Crystal & Symmetry & System & Method & Remark & Transition level above valence band (+1/0) [eV] \\
\hline
Co$_{2}$HfO$_{4}$ & C2/m & point defect $\mathrm{Ni_{Co}}$ & ML-r2SCAN with HSE06 band edges & further charges may be stable & 1.00 \\
ScVO$_{2}$(SeO$_{3}$)$_{2}$ & P2$_{1}$/c & vanadium on the scandium site & ML-r2SCAN with HSE06 band edges & further charges may be stable & 1.89 \\
MgZnO2 & P3m1 & Nd on Zn's site & ML-HSE06 & further charges may be stable; 4f levels left out & 3.49 \\
ZrI2 & P21/m & interstitial H & ML-HSE06 & further charges may be stable & 0.25 \\
Tm$_{2}$MgSe$_{4}$ & Fd$\bar{3}$m & point defect $\mathrm{Zr_{Tm}}$ & ML-DD-RSH-CAM & further charges may be stable; 4f levels left out & 2.10 \\
CuGaO$_{2}$ & R$\bar{3}$m & point defect $\mathrm{H_{i}}$ & ML-r2SCAN with HSE06 band edges & further charges may be stable & 0.94 \\
Be$_{15}$Al$_{2}$Si$_{15}$P$_{32}$ & P$\bar{4}$ & point defect $\mathrm{S_{P}}$ & ML-DD-RSH-CAM & further charges may be stable & 1.73 \\
MgZrSnO$_{4}$ & P$\bar{1}$ & point defect $\mathrm{Nb_{Zr}}$ & ML-HSE06 & further charges may be stable & 1.69 \\